{"formula": "Bi6 In4 Mn5 O12 Se8", "sg": "P2", "xc": "ML-r2SCAN+rVV10", "shear modulus G [GPa]": 23.9}
{"formula": "Y3NBr6", "sg": "P-1", "case": "(001) surface", "xc": "ML-r²SCAN", "IP [eV]": 7.08}
{"formula": "P₀.₅₂Ti₀.₄₈O₂.₂₆ glass", "xc": "ML-r2SCAN+rVV10", "remark": "a learned potential made the glass", "elastic modulus [GPa]": 70}
{"formula": "amorphous Nb54Bi46 oxide", "xc": "ML-r²SCAN", "remark": "a learned potential made the glass", "low-frequency dielectric constant": 28.6}
{"formula": "Ir2 La1 S7", "sg": "Imm2", "xc": "ML-r2SCAN+rVV10", "E_form [eV atom⁻¹]": -0.86}
{"formula": "In(PuO₃)₂·4H₂O", "sg": "P2₁/c", "xc": "ML-r2SCAN+rVV10", "effective mass of holes [m_0]": 11.1}
{"formula": "Al host with Ta solute at T = 700 K", "xc": "ML-r²SCAN", "Gibbs energy of GB segregation [eV]": -0.31}
{"formula": "Ba3W2O9", "sg": "R-3c", "case": "Na on Ba's site", "xc": "ML-r2SCAN with HSE06 band edges", "remark": "further charges may be stable", "(-/0) defect level above the top of the valence band [eV]": 1.13}
{"formula": "Mg4CoNiSn2", "sg": "P2221", "xc": "ML-r²SCAN", "compression modulus [GPa]": 68}
{"formula": "MgAu/Ge(110)", "xc": "ML-r²SCAN", "specific interfacial energy [J/m2]": 0.78}
{"formula": "Ge₀.₂₇As₀.₁₁Te₀.₂₈Se₀.₃₄ glass", "xc": "an ML model of a learned potential", "mass per unit volume [g/cm3]": 4.67}
{"formula": "LaV on a SiO₂ substrate", "xc": "ML-r²SCAN", "remark": "a learned potential made the glass", "work per unit area to separate the interface without relaxation [J/m2]": 2.51}